Surrogate-model predictions

Compound & Symmetry & System & Theory & Remark & Result \\
\hline
monoclinic ZrO2 & P21/c & nearest-neighbor pair of interstitial F and interstitial Cr & ML-HSE06 & shallow levels aren't counted & energy of the -1/-2 transition above the valence band top 4.99 eV \\
α-Al2O3 & R-3c & vacancy on the Al site beside Fe on the Al site & estimated HSE06 & - & defect-pair binding energy for Fe_Al(+1) + v_Al(+1) → Fe_Al–v_Al(+2) 0.4 eV \\
monoclinic Ga2O3 & - & first-neighbour pair formed by Ti occupying one Ga site and substitutional Ti on the Ga site & ML-estimated HSE06 & - & reaction energy gain for Ti_Ga(0) + Ti_Ga(0) → Ti_Ga–Ti_Ga(0) 0 eV \\
germanium & - & complex of sodium at a germanium site and a nitrogen interstitial & surrogate HSE06 & - & binding energy for E_F pinned at the conduction band's bottom 0.97 eV \\
wurtzite AlN & P63mc & Si at a site normally held by N directly beside Mn at a site normally held by Al & ML-HSE06 & - & binding energy, neutral complex from neutral partners 1.73 eV \\
wurtzite GaN & P63mc & P_Ga-W_Ga complex & surrogate HSE06 & - & binding energy associated with P_Ga(+2) + W_Ga(0) → P_Ga–W_Ga(+2) 0.36 eV \\
SiC & F-43m & nitrogen migration by the vacancy mechanism, 3C, on Si's site, paired with a vacancy of Si, charge +2 & ML-predicted HSE06 & - & diffusion barrier 6.9 eV \\
2H-WSe2 & P63/mmc & Ge on W's site next to a vacancy of W & ML-HSE06 & shallow levels aren't counted & transition level above valence band (0/-1) 0.3 eV \\
bixbyite In2O3 & - & Al_In-Fe_In pair & estimated HSE06 & - & charge-neutral pair binding energy -0.01 eV \\
wurtzite ZnO & - & extra, interstitial beryllium atom beside hafnium substituting for zinc & ML-HSE06 & - & binding energy (attraction positive) for Hf_Zn(+2) + Be_i(+2) → Hf_Zn–Be_i(+4) -1.79 eV \\
HfO2 & Pca21 & As_O-Te_O complex & ML-estimated HSE06 & - & complex binding energy, As_O(+5) + Te_O(+2) → As_O–Te_O(+7) 0.11 eV \\
SiGe, ordered as zinc blende (the real alloy is random) & - & O-on-Si substitution and the Cu_i defect side by side & ML-HSE06 & - & equilibrium binding energy at the valence band's top 0.28 eV \\
InGaZnO4 & P2/m & Ag at a Zn site paired with Be substituting for In, an ordered alloy & ML-estimated HSE06 & shallow levels aren't counted & transition level for 0/-1 relative to the VBM 0.95 eV \\
hafnon, HfSiO4 & - & nearest-neighbour configuration of a single Sn atom replacing Si and Sn occupying one Si site & surrogate HSE06 & - & Fermi-level-dependent binding energy at the conduction band's bottom -2.22 eV \\
rutile GeO2 & P42/mnm & extra, interstitial nickel atom beside an extra, interstitial lithium atom & ML-HSE06 & - & binding energy for E_F pinned at mid-gap -0.25 eV \\
CaF2 & - & 0 state of Zr in interstitial configuration, fluorite-type & ML-predicted r2SCAN & - & activation energy for migration 1.29 eV \\
zinc-blende GaP & - & complex of C replacing a P atom and a K atom at an interstitial site & ML-predicted HSE06 & - & binding energy of the 0 complex 0.47 eV \\
α-quartz SiO2 & - & iron in place of one silicon atom paired with a lithium interstitial & ML-HSE06 & - & complex binding energy with E_F at the conduction band's bottom 0.13 eV \\
sinoite (Si2N2O) & - & V_O-Co_i complex & ML-estimated HSE06 & - & energy released by the reaction v_O(-1) + Co_i(-1) → v_O–Co_i(-2) 1.52 eV \\
diamond cubic Si & Fd-3m & interstitial Cr next to interstitial Li & ML-predicted HSE06 & - & binding energy (attraction positive) for Cr_i(+1) + Li_i(+1) → Cr_i–Li_i(+2) -0.17 eV \\
rutile TiO2 & - & As_O substitution next to a Mg atom occupying a Ti site & ML-predicted HSE06 & - & fixed-charge binding energy (q = +3) 1.09 eV \\
HfZrO4 & Pc & complex of N at an O site and a Co interstitial, an ordered alloy & estimated HSE06 & shallow levels aren't counted & transition level for -2/-3 relative to the VBM 5.56 eV \\
β-Si3N4 & P63/m & nearest-neighbour configuration of a single N vacancy and a single Lu atom replacing Si & estimated HSE06 & - & defect-pair binding energy for Lu_Si(-1) + v_N(+1) → Lu_Si–v_N(0) 2.61 eV \\
molybdenite (MoS2) & P63/mmc & substitutional Fe on the Mo sublattice next to Li at a Mo site & surrogate HSE06 & shallow levels aren't counted & thermodynamic charge transition level (-1/-2) from the valence band 0.74 eV \\
bixbyite Y2O3 & - & Hf_Y bound to a nearest-neighbour Y vacancy in charge state -2 & ML-predicted r2SCAN & - & migration barrier 3.17 eV \\
h-BN & P63/mmc & nearest-neighbor pair of Y in place of one B atom and Y replacing a B atom & ML-estimated HSE06 & - & binding energy of the +2 complex 0.69 eV \\
rhombohedral perovskite LaAlO3 & - & Zn on La's site next to a vacancy of Al & estimated HSE06 & - & fixed-charge binding energy (q = 0) 0.92 eV \\
LiTaO3 & - & Al atom at an interstitial site [+1], rhombohedral & ML-predicted HSE06 & - & migration barrier 1.46 eV \\
hexagonal La2O3 & - & Ti occupying one La site and interstitial O side by side & ML-HSE06 & - & energy released by the reaction Ti_La(-1) + O_i(-2) → Ti_La–O_i(-3) 0.45 eV \\
zinc-blende CdTe & - & interstitial W atom with charge +6 & surrogate r2SCAN & - & migration barrier 1.82 eV \\
zinc-blende ZnSe & - & hydrogen atom at an interstitial site beside carbon on the selenium site & ML-estimated HSE06 & - & binding energy (positive if they attract) (Fermi level at mid-gap) 2.47 eV \\
Sc2O3 & Ia-3 & Ni migration by the interstitial mechanism, bixbyite, charge +1 & ML-HSE06 & - & rate-limiting migration barrier 0.85 eV \\